Rough figures, taken from calculations and perturbed at random.

The table lists the approximate PBE0 binding energy E_b for v_Zn²⁻ + v_Zn²⁻ -> (v_Zn–v_Zn)⁴⁻ (positive if bound) for a vacancy–vacancy defect pair (v_Zn–v_Zn) in wurtzite OZn (P6₃mc) (remark: v_Zn–v_Zn(-4) may not be converged) as -1.09 eV.
Going by approximate PBE0, the binding energy E_b for C_Al²⁺ + Zn_Al⁺ -> (C_Al–Zn_Al)³⁺ (positive if bound) for a carbon–zinc defect pair (C_Al–Zn_Al) in α-Al₂O₃ (R3̄c) should be 0.74 eV.
The approximate r2SCAN meta-GGA prediction for the binding energy E_b for Ga_Hf⁰ + Ga_Hf⁺ -> (Ga_Hf–Ga_Hf)⁺ (positive if bound) of a gallium–gallium defect pair (Ga_Hf–Ga_Hf) in HfO₄Zr (Pc, an ordered alloy) (remark: the host may rearrange around Ga_Hf–Ga_Hf(+1); a lower state of Ga_Hf–Ga_Hf(+1) may be missing; the host may rearrange around Ga_Hf(+1)) is about 0.25 eV.
We report the approximate HSE06 hybrid DFT binding energy E_b for Fermi level at the conduction band minimum (positive if bound) for a nitrogen–nitrogen defect pair (N_O–N_O) in α-quartz O₂Si (P3₂21) as -0.55 eV.
We consider a lanthanum–copper defect pair (La_Al–Cuᵢ) in sapphire (Al₂O₃), for which the approximate HSE06 hybrid DFT binding energy E_b for Fermi level in the middle of the gap (positive if bound) is about 0.7 eV.
In the case of a beryllium–tin defect pair (Be_C–Sn_C) in diamond (C), the binding energy E_b for Be_C²⁻ + Sn_C⁰ -> (Be_C–Sn_C)²⁻ (positive if bound) from approximate r2SCAN meta-GGA is -1.29 eV.
In the case of an yttrium–fluorine defect pair (Y_Zr–Fᵢ) in monoclinic O₂Zr (remark: Y_Zr–F_i can rearrange into a lower defect; F_i can rearrange into a lower defect), the binding energy E_b for Y_Zr⁻ + Fᵢ⁻ -> (Y_Zr–Fᵢ)²⁻ (positive if bound) from approximate PBE0 is about 0.19 eV.
Within approximate PBE0, the binding energy E_b for N_O⁺ + Si_In⁺ -> (N_O–Si_In)²⁺ (positive if bound) for N on O's site next to Si on In's site in bixbyite In2O3 (Ia-3) (remark: the host may rearrange around N_O–Si_In(+2)) comes to about 0.46 eV.
Estimated binding energy E_b for v_Al⁻ + v_O²⁺ -> (v_Al–v_O)⁺ (positive if bound) for a vacancy–vacancy defect pair (v_Al–v_O) in corundum (Al₂O₃) (remark: v_Al can rearrange into a lower defect) (approximate r2SCAN meta-GGA): 2.90 eV.
If you need the binding energy E_b for Sr_Hf²⁻ + Y_Hf⁻ -> (Sr_Hf–Y_Hf)³⁻ (positive if bound) for a strontium–yttrium defect pair (Sr_Hf–Y_Hf) in HfO₂ (Pca2₁), approximate HSE06 hybrid DFT gives -0.48 eV.
Entry for a sodium–zinc defect pair (Na_Cu–Zn_Cu) in cuprite (Cu₂O): approximate r2SCAN meta-GGA binding energy E_b for Na_Cu⁰ + Zn_Cu⁺ -> (Na_Cu–Zn_Cu)⁺ (positive if bound) = about 0.12 eV.
Estimated binding energy E_b for Ca_Ga⁻ + In_Ga⁰ -> (Ca_Ga–In_Ga)⁻ (positive if bound) for a calcium–indium defect pair (Ca_Ga–In_Ga) in monoclinic Ga₂O₃ (approximate r2SCAN meta-GGA): 0.1 eV.
At the approximate HSE06 hybrid DFT level, the binding energy E_b for Fermi level at the valence band maximum (positive if bound) for a carbon–tin defect pair (C_P–Sn_In) in zinc-blende InP is 0.17 eV.
The approximate PBE0 result for the binding energy E_b for Hᵢ⁻ + Oᵢ²⁻ -> (Hᵢ–Oᵢ)³⁻ (positive if bound) of a hydrogen–oxygen defect pair (Hᵢ–Oᵢ) in β-N₄Si₃ (P6₃/m) (remark: the host may rearrange around O_i(-2)) is about -0.76 eV.
Approximate r2SCAN meta-GGA puts the binding energy E_b for Ga_Zn⁺ + N_O⁰ -> (Ga_Zn–N_O)⁺ (positive if bound) for a gallium–nitrogen defect pair (Ga_Zn–N_O) in zincite (OZn) at 0.3 eV.
The table lists the approximate r2SCAN meta-GGA binding energy E_b for Sc_Si⁻ + Si_C⁰ -> (Sc_Si–Si_C)⁻ (positive if bound) for a scandium–silicon defect pair (Sc_Si–Si_C) in 4H-CSi as about -0.15 eV.
The approximate PBE0 number for the binding energy E_b for Ge_La⁻ + Oᵢ²⁻ -> (Ge_La–Oᵢ)³⁻ (positive if bound) of a germanium–oxygen defect pair (Ge_La–Oᵢ) in hexagonal La₂O₃ (P3̄m1) (remark: the host may rearrange around Ge_La–O_i(-3)) is about 0.19 eV.
